Estimated by a model fitted to DFT

wurtzite GaN (space group P63mc), nearest-neighbour pair of a single Ba atom replacing Ga and a single Nb atom replacing Ga | estimated HSE06 (remark: shallow levels aren't counted) | CBM-referenced depth of ε(+1/0) 0.56 eV
monoclinic HfO2, one Sc atom in place of a host Hf atom and the As-on-Hf substitution side by side | surrogate HSE06 | binding energy (positive if they attract) (As_Hf(+1) + Sc_Hf(0) → As_Hf–Sc_Hf(+1)) 0.31 eV